Rough figures, taken from calculations and perturbed at random

crystal	case	theory	remark	trap depth Ec − Et (+/−) [eV]
cuprite Cu2O	Cl on the O site (Cl_O)	approximate hybrid DFT (HSE06)	the host may rearrange around Cl_O(-1)	0.7